Estimates for ideal, clean interfaces

Crystal; Functional; Remark; Work of interfacial separation [J/m²]
Y5Ge3(10-10)/PbS(100); ML-predicted r2SCAN+rVV10; this method failed a lab check: work of separation; 2.39
Pm-3m ScPd3(111) on Im-3m Ta(111); ML-predicted r2SCAN+rVV10; -; 4.05